Estimates for ideal, clean interfaces

Q: What does ML-estimated r2SCAN+rVV10 give for a MgAg(111)/VH2(110) stack?
A: The work of separation per unit area is 2.1 J m-2.